Values estimated by a neural network for possibly hypothetical materials:

[an ML model of a dielectric-dependent hybrid + SOC] BaTixGe1−xO3 (x = 0.75)/CaZrxHf1−xO3 (x = 0.75) heterojunction on a (001) LaAl0.5Sc0.5O3 substrate (remark: this method failed a lab check): electron barrier from the first layer into the second = 2.29 eV
[ML-r2SCAN on a learned potential's paths] SrCa4P14Pd4Ru2 (space group P-1), diffusion of interstitial Pd, path: the easiest: migration barrier = 0.77 eV